# Predictions of a model fitted to DFT for known or invented materials (not first-principles results)

At the ML-r²SCAN level, MgLi2Pt (Cmcm) shows an average imaginary part of the interband relative permittivity (800–2500 nm) of 34.2.